Machine-learning estimates, not calculations

[ML-HSE06] wurtzite ZnO [P63mc], one Ca atom in place of a host Zn atom paired with C on the O sublattice at nearest-neighbour distance: binding energy (positive if they attract) (C_O(+2) + Ca_Zn(0) → C_O–Ca_Zn(+2)) = 0.31 eV
[ML-estimated HSE06] zinc-blende SiGe, Ga_Ge-H_i complex, an ordered alloy: binding energy (positive if they attract) (Fermi level at the conduction band's bottom) = -0.33 eV
[ML-HSE06] diamond-cubic Ge [Fd-3m], nearest-neighbour configuration of interstitial O and S occupying one Ge site: complex binding energy for total charge 0 = 0.62 eV
[ML-estimated HSE06] wurtzite GaN, single S atom replacing N adjacent to a single Cl interstitial (remark: shallow levels aren't counted): +2/+1 ionization level above the VBM = 1.82 eV
[ML-HSE06] wurtzite BeO [P63mc], Ba_Be-F_O pair (remark: shallow levels aren't counted): (+2/+1) level measured from the valence band maximum = 0.67 eV
[ML-HSE06] low quartz (SiO2), Sc_Si-Na_i complex (remark: shallow levels aren't counted): position of the +1/0 level above the VBM = 0.67 eV
[ML-HSE06] cuprite Cu2O, nearest-neighbor pair of an extra, interstitial Li atom and N at an O site (remark: shallow levels aren't counted): energy of the +1/0 transition above the valence band top = 0.01 eV
[ML-estimated HSE06] θ-Al2O3, substitutional N on the O sublattice paired with an extra, interstitial Fe atom: binding energy (positive if they attract) (between neutral defects) = 2.93 eV
[surrogate r2SCAN] HfO2, C_O bound to a nearest-neighbour O vacancy with charge -2, monoclinic: migration barrier = 3.29 eV
[ML-predicted HSE06] zinc-blende AlAs, nearest-neighbor pair of Na replacing an Al atom and Cu at an Al site (remark: shallow levels aren't counted): CBM-referenced depth of ε(-3/-4) = 0.26 eV
[estimated HSE06] zinc-blende GaAs, Sn_Ga-Na_i pair: complex binding energy for total charge +2 = -0.31 eV
[surrogate HSE06] cubic diamond (C), germanium atom occupying a carbon site next to palladium replacing a carbon atom: reaction energy gain for Ge_C(0) + Pd_C(0) → Ge_C–Pd_C(0) = -0.22 eV
[ML-estimated HSE06] wurtzite AlN [P63mc], nearest-neighbour configuration of one Ni atom in an interstitial position and the Na interstitial (remark: shallow levels aren't counted): 0/-1 charge-state transition energy above the VBM = 5.51 eV
[estimated HSE06] InGaZnO4 [P2/m], one Na atom in place of a host In atom adjacent to Si at a site normally held by In, an ordered alloy: binding energy for E_F pinned at the valence band's top = 0.62 eV
[estimated r2SCAN] SiC [P63mc], vacancy-mediated tin diffusion, 4H, on C's site, paired with a vacancy of C, charge 0: migration barrier = 4.77 eV
[ML-estimated HSE06] MgO [Fm-3m], I_O + V_O complex in charge state +3, rock-salt: energy barrier for diffusion (excluding formation) = 2.94 eV
[surrogate HSE06] CdTe, interstitial Hf atoms with charge +2, zinc-blende: rate-limiting migration barrier = 1.27 eV
[ML-r2SCAN] TiO2 [I41/amd], +2 state of interstitial Mn atoms, anatase: migration barrier = 0.79 eV
[ML-estimated HSE06] cubic Y2O3, P_Y substitutional defect next to one Si atom in place of a host Y atom: binding energy (positive if they attract) (P_Y(+2) + Si_Y(+1) → P_Y–Si_Y(+3)) = 0.83 eV
[ML-predicted HSE06] bixbyite In2O3, P on O's site next to interstitial Li (remark: shallow levels aren't counted): transition level above valence band (+6/+4) = 1.06 eV
[estimated HSE06] sphalerite ZnSe, In on the Zn sublattice and substitutional C on the Zn site on neighbouring sites: neutral-state association energy = 0.83 eV
[estimated HSE06] silicon, Pt on Si's site next to interstitial Co: energy gain upon Pt_Si(0) + Co_i(+1) → Pt_Si–Co_i(+1) = 0.63 eV
[ML-predicted HSE06] zinc-blende InP, La_In-Y_In pair: binding energy (positive if they attract) (La_In(0) + Y_In(0) → La_In–Y_In(0)) = -0.04 eV
[ML-predicted HSE06] ceria (CeO2), substitutional Be on the Ce site directly beside a single O vacancy: pair binding energy for a Fermi level at mid-gap = 1.4 eV